monoclinic Sr$_{6}$La$_{2}$Bi$_{3}$N$_{3}$ in C2, monoclinic
functional: ML-r²SCAN
estimated direct gap E$_{g}$^dir: 0.8 eV

orthorhombic TaOF$_{3}$ in P2$_{1}$2$_{1}$2$_{1}$, orthorhombic
functional: ML-r²SCAN
estimated direct gap E$_{g}$^dir: 4.8 eV

USc2Li3Se6 in No. 52
functional: ML-r²SCAN
estimated direct gap E$_{g}$^dir: 0.3 eV

Cs3Mn3SiO8 in P21/c
functional: ML-r2SCAN+U
estimated direct gap E$_{g}$^dir: 2.4 eV

CaCdZr2O6 in R3
functional: ML-HSE06
estimated direct gap E$_{g}$^dir: 5.5 eV

monoclinic Cs$_{3}$K$_{5}$InAg$_{3}$I$_{12}$ in Pm, monoclinic
functional: ML-HSE06
estimated direct gap E$_{g}$^dir: 3.2 eV

orthorhombic Mg$_{3}$CO in Pnma, orthorhombic
functional: ML-GW (G₀W₀@r2SCAN)
estimated direct gap E$_{g}$^dir: 2.6 eV

monoclinic La$_{8}$Mn$_{7}$CuSn$_{8}$S$_{32}$ in P2/c, monoclinic
functional: ML-r2SCAN+rVV10
estimated direct gap E$_{g}$^dir: 1.2 eV

triclinic Ca$_{3}$ZnCdO$_{5}$ in P1, triclinic
functional: ML-HSE06
estimated direct gap E$_{g}$^dir: 3.7 eV

monoclinic Na$_{2}$ScYTe$_{4}$ in P2/m, monoclinic
functional: ML-HSE06
estimated direct gap E$_{g}$^dir: 1.7 eV

tetragonal Ba$_{2}$AlTaS$_{6}$ in I-4m2, tetragonal
functional: ML-r²SCAN
estimated direct gap E$_{g}$^dir: 1.0 eV

monoclinic SrHClF$_{2}$ in P2$_{1}$/m, monoclinic
functional: ML-HSE06
estimated direct gap E$_{g}$^dir: 7.3 eV